Q: What does ML-HSE06 give for O5Pd2TiTl [Cmmm, #65]?
A: The estimated band gap is 0.0 eV.

Q: What does ML-HSE06 give for CeNaO4 [P21/c, #14]?
A: The estimated band gap is 3.1 eV.

Q: What does ML-HSE06 give for As8AuP7S24 [P1, #1]?
A: The estimated band gap is 1.7 eV.

Task: estimate the ML-HSE06 result for InRb2Rh2Se8SnZn [Cc, #9].
Answer: estimated band gap 0.6 eV

Q: What does ML-HSE06 give for CsF5Hg2 [Cmcm, #63]?
A: The estimated band gap is 3.1 eV.

Task: estimate the ML-HSE06 result for YbMgIrH4 [P213].
Answer: estimated band gap 2.2 eV

Task: estimate the ML-HSE06+D3 result for BiMn6O13Cl [P3].
Answer: estimated band gap 2.0 eV

Task: estimate the ML-HSE06 result for C12H10Cl3N2Sb [P-1].
Answer: estimated band gap 2.8 eV

Task: estimate the ML-HSE06 result for CuF10Sr2W [P21/c, #14].
Answer: estimated band gap 1.8 eV

Q: What does ML-HSE06 give for Cr4O24P6Sn3 [P-1, #2]?
A: The estimated band gap is 3.6 eV.

Task: estimate the ML-HSE06 result for Li2Al2W3TeO16 [P1].
Answer: estimated band gap 4.2 eV

Q: What does ML-HSE06 give for AgSc26N27 [Cm]?
A: The estimated band gap is 0.7 eV.

Task: estimate the ML-HSE06 result for Ba2HPt6Se4 [P2/m, #10].
Answer: estimated band gap 0.0 eV

Q: What does ML-HSE06 with spin-orbit coupling give for CaFe2O8Ti2 [Amm2, #38]?
A: The estimated band gap is 3.3 eV.

Task: estimate the ML-HSE06 result for Cs3N4O8Ti8 [P-3m1, #164].
Answer: estimated band gap 0.0 eV

Task: estimate the ML-HSE06 result for CuGa15O48Y16 [P-1, #2].
Answer: estimated band gap 2.5 eV

Q: What does ML-HSE06 give for AsSi [C2/m, #12]?
A: The estimated band gap is 1.5 eV.

Q: What does ML-HSE06 give for CaReH9 [P63/mmc]?
A: The estimated band gap is 4.6 eV.

Task: estimate the ML-HSE06 result for CuO9Zr4 [C2/m, #12].
Answer: estimated band gap 3.5 eV

Q: What does ML-HSE06 give for Tl5BiSe4 [C2/m]?
A: The estimated band gap is 0.5 eV.

Task: estimate the ML-HSE06 result for Ag2Cr2O7 [P-1].
Answer: estimated band gap 2.5 eV

Q: What does ML-HSE06 give for Cu3HgI3 [C2/m, #12]?
A: The estimated band gap is 2.3 eV.

Task: estimate the ML-HSE06 result for CdGe3O8 [P1, #1].
Answer: estimated band gap 3.8 eV

Q: What does an ML model of an optimally tuned hybrid with spin-orbit coupling give for Hg3O4V [Cc, #9]?
A: The estimated band gap is 2.5 eV.

Task: estimate the ML-HSE06 result for BaMoO4 [P4/mbm, #127].
Answer: estimated band gap 5.2 eV

Q: What does ML-HSE06 give for CuNa2O4Rh [Pc, #7]?
A: The estimated band gap is 1.3 eV.

Task: estimate the ML-G0W0 with spin-orbit coupling result for Au2Cs3KSb2 [Pm, #6].
Answer: estimated band gap 1.7 eV

Q: What does ML-HSE06 give for C8H16N2O8S2 [P42/m, #84]?
A: The estimated band gap is 6.6 eV.

Q: What does ML-HSE06 give for B2Cu2I2O3 [P-42m, #111]?
A: The estimated band gap is 2.9 eV.

Task: estimate the ML-HSE06 result for C4H8ZnBi4O8 [C2/c].
Answer: estimated band gap 3.7 eV

Task: estimate the ML-HSE06 result for La4Pd2Sb2Se [C2/m, #12].
Answer: estimated band gap 0.0 eV

Task: estimate the ML-HSE06 result for Au3La6Pt3Sb2Se7 [P21/m, #11].
Answer: estimated band gap 0.0 eV